Neural-network predictions for real and hypothetical materials (not first-principles results).

With ML-DFT (r2SCAN), we obtain for a (010) slab of palladium lead phosphide Pd3Pb2P [No. 36] an electron work function of 4.10 eV.
Calculations on the (110) surface of Li3LaZn4Ga3Ru12 [Cm] with ML-DFT (r2SCAN) yield a surface energy of 1.54 J/m2.
Calculations on the ordered CuGa0.875Al0.125O2(20-1) surface [No. 12] with ML-DFT (r2SCAN) yield a surface energy of 0.87 J/m2.
Calculations on Hf8Zr2Sc4Ta5C17 [No. 148] with ML-DFT (r2SCAN) yield a shear elastic modulus of 174 GPa.
Calculations on the Cu-Mg compound CuMg [No. 194] with ML-DFT (PBEsol) yield an intrinsic resistivity at 300 K of 4.46 micro-ohm cm.
Calculations on the hafnium tin oxide Hf7Sn3O20 [No. 65] with ML-hybrid DFT (HSE06) yield an optical permittivity ε_opt of 4.00.
Calculations on the silver copper gallium telluride AgCuGaTe3 [No. 21] with ML-r²SCAN+rVV10 yield a shear elastic modulus of 12.8 GPa.
Calculations on the lanthanum manganese gallium oxide La3MnGaO7 [No. 173] with ML-r²SCAN+rVV10 (remark: without LO-TO splitting) yield a highest phonon wavenumber at q = 0 (without LO–TO splitting) of 671 cm⁻¹.
Calculations on the rubidium hafnium telluride Rb4Hf3Te8 [No. 166] with ML-r²SCAN and r²SCAN+rVV10 yield an optical permittivity ε_opt of 8.2.
With ML-r²SCAN with HSE06 band edges, we obtain for a substitutional silicon impurity at the arsenic site (Si_As) in SbO(AsO4) [No. 19] (remark: further charges may be stable) a (0/1-) acceptor level above the valence band of 1.52 eV.
Calculations on barium titanate/Pb0.5Sr0.5SnO3, coherently strained to (001)-oriented SrHf0.75Ti0.25O3 with an ML model of a dielectric-dependent hybrid+SOC (remark: this method failed a lab check) yield a valence band offset Ev(BaTiO3) − Ev(Sr0.5Pb0.5SnO3) of -0.16 eV.
Calculations on a tetragonal copper dialuminide (110) contact to indium monoselenide (0001) [P63/mmc] with ML-r²SCAN+rVV10 with HSE06 band edges (remark: this method failed a lab check) yield an n-type barrier height of -0.23 eV.
Calculations on the francium lithium fluoride Fr3LiF4 [No. 12] with ML-hybrid DFT (HSE06) yield an estimated band gap Eg of 6.64 eV.
With ML-DFT (r2SCAN), we obtain for a (112) slab of lanthanum calcium titanium oxide La2CaTiO6 [No. 14] an ionisation energy of 5.71 eV.
Calculations on a (101) slab of Mg-Rh-Ta compound MgRh3Ta2 [No. 123] with an ML model of the study of adsorption in HSE06+D4 (starting from r²SCAN+rVV10's structures) yield an E_ads(S) from HSE06+D4 of -3.17 eV.
With ML-DFT (r2SCAN), we obtain for the La-Ag-Bi compound La3Ag3Bi4 [No. 220] (temperature: 300) a direction-averaged phonon thermal conductivity of the isotopically pure crystal at 300 K from the Boltzmann transport equation with r2SCAN of 1.48 W/m-K.